According to ML-DFT (r2SCAN), FeGe on CdZnTe2(110) has an interface energy of 1.51 J/m².

At the ML-DFT (r2SCAN) level, the (221) La₃SiSb surface [Pm3̄m] shows a surface energy of 0.80 J/m².

According to ML-DFT (r2SCAN), ZrPdP [Pnma] has an energy of formation of -1.18 eV per atom.

According to ML-r²SCAN+rVV10, Li₂NpBr₆ [P4/mmm] has a hole mass of 4.5 m_e.

According to ML-RPBE, the (211) Mg₁₄GaAl surface [Amm2] has a work function of 3.62 eV.

According to ML-HSE06 + spin-orbit coupling, Ga₀.₃₁₂₅Al₀.₆₈₇₅As/GaP₀.₄₃₇₅As₀.₅₆₂₅ grown on GaAs(001) (remark: this method failed a lab check) has a hole barrier from the first layer into the second of -0.27 eV.

At the ML-DFT (r2SCAN) level, HfMn₃Nb₂O₁₂ [P1̄] (temperature: 300) shows a mean lattice thermal conductivity with one isotope of each element at 300 K by the Boltzmann equation in r2SCAN of 3.4 W/(m K).

According to ML-r²SCAN+rVV10, K₄NiAs₂ [R3̄m] (temperature: 300) has a mean lattice thermal conductivity with one isotope of each element at 300 K by the Boltzmann equation in r2SCAN of 1.19 W/(m K).

At the ML-HSE06 on a learned potential's paths level, Rb migration by the vacancy mechanism in Rb5DyO4 [Pbca] (charge: 1, path: the easiest) shows a migration barrier of 0.33 eV.

According to ML-hybrid DFT (HSE06), a cadmium vacancy in Na₂Mg₄Cd₅S₈ [P1] (remark: further charges may be stable) has a transition level above valence band (0/-1) of 0.78 eV.

At the ML-r²SCAN+rVV10 level, La₂O₃ (011̄1) (P3̄m1)/KMgF₃ (110) (Pm3̄m) (remark: this method failed a lab check) shows a work of separation of 0.98 J/m².

At the ML-r²SCAN+rVV10 level, amorphous Ga–B–Nb–O–N (26 at.% Ga, 14.7 at.% B, 2.6 at.% Nb, 35.2 at.% O and 21.6 at.% N) (remark: a learned potential made the glass) shows a formation energy of -1.61 eV/atom.